Formula & Space group & Theory & Estimated least direct gap slope with log volume [eV] \\
\hline
LiCdAlP2 & I212121 & ML-DFT (r2SCAN) & 1.27 \\
Ba$_4$Sr$_8$Zn$_9$Sb$_6$O$_{36}$ & P1 & ML-DFT (r2SCAN) & -5.58 \\